compound & symmetry & functional & result \\
\hline
monoclinic Rh7PtIn2 & No. 15 & ML-r2SCAN & Drude plasma frequency 3.14 eV \\
tetragonal BaZnSbF & No. 129 & ML-r2SCAN & Drude plasma frequency 1.10 eV \\
cubic Ba9Ga6Ni14Au7 & No. 225 & ML-r2SCAN & Drude plasma frequency 2.03 eV \\
orthorhombic Y3Ir2Si2 & No. 63 & ML-r2SCAN & Drude plasma frequency 2.49 eV \\
orthorhombic Sc2Pt2Co & No. 71 & ML-r2SCAN & Drude plasma frequency 3.40 eV \\
cubic Ni2BeSn & No. 225 & ML-r2SCAN, from the Fermi surface & average unscreened plasma frequency 7.09 eV \\
orthorhombic CuSb4Se4O4 & No. 24 & ML-r2SCAN+rVV10, from the Fermi surface & average unscreened plasma frequency 1.42 eV \\
monoclinic Sr3AuSn3 & No. 12 & ML-r2SCAN & Drude plasma frequency 2.32 eV \\
tetragonal YScRuAg & No. 99 & ML-r2SCAN & Drude plasma frequency 4.73 eV \\
monoclinic BaCa8Ag6Sn & No. 12 & ML-r2SCAN & Drude plasma frequency 2.61 eV \\
SrHf5ZnCu2GeB6 & Pmmm & ML-r2SCAN & Drude plasma frequency 3.34 eV \\
orthorhombic Pt9CuNb2 & No. 62 & ML-r2SCAN & Drude plasma frequency 2.67 eV \\
orthorhombic Ce2Zn3Ge6 & No. 65 & ML-r2SCAN & Drude plasma frequency 2.48 eV \\
tetragonal TiAu2Rh & No. 123 & ML-r2SCAN & Drude plasma frequency 3.93 eV \\
monoclinic Hf3Zr2Sc4C9 & No. 8 & ML-r2SCAN & Drude plasma frequency 3.32 eV \\
orthorhombic Tl2NbSe2 & No. 65 & ML-r2SCAN+rVV10 & Drude plasma frequency 3.82 eV \\
trigonal MgReAu & No. 143 & an ML model of the bands' velocities (r2SCAN, with PBEsol's spin-orbit correction) & unscreened plasma frequency ω_p from the r²SCAN functional 3.34 eV \\
cubic Mg3MnNi2 & No. 227 & ML-r2SCAN & Drude plasma frequency 3.47 eV \\
orthorhombic ordered Mg1.5Zn1.5Fe & No. 63 & ML-r2SCAN & Drude plasma frequency 3.67 eV \\
trigonal Zr12Ta15In3Ge3C14 & No. 156 & ML-r2SCAN & Drude plasma frequency 2.74 eV \\
Ag2Nb3Sb & Cmmm & ML-r2SCAN & Drude plasma frequency 4.05 eV \\
YMn2V2Ge3N2 & P3m1 & ML-r2SCAN & Drude plasma frequency 2.38 eV \\
monoclinic Sr10Ca3LaBi10 & No. 12 & ML-r2SCAN+rVV10 & Drude plasma frequency 1.08 eV \\
tetragonal Sc6RuSe2 & No. 87 & ML-r2SCAN & Drude plasma frequency 1.75 eV \\
tetragonal La2Pd2Ag & No. 127 & ML-r2SCAN & Drude plasma frequency 3.52 eV \\
trigonal YLaPd2Zn2 & No. 164 & ML-r2SCAN+rVV10 & Drude plasma frequency 4.56 eV \\
tetragonal YPd5CuHg2 & No. 123 & ML-r2SCAN & Drude plasma frequency 4.18 eV \\
monoclinic Sr2Zn3Ga & No. 8 & ML-r2SCAN & Drude plasma frequency 3.50 eV \\
Sc2ZrRu & Imm2 & ML-r2SCAN & Drude plasma frequency 3.65 eV \\
cubic Cu6SnSi8 & No. 225 & ML-r2SCAN & Drude plasma frequency 4.71 eV \\
orthorhombic PrYbSe3 & No. 63 & ML-r2SCAN+rVV10 & Drude plasma frequency 0.47 eV \\
tetragonal LiLa2Pd & No. 123 & ML-r2SCAN & Drude plasma frequency 3.95 eV \\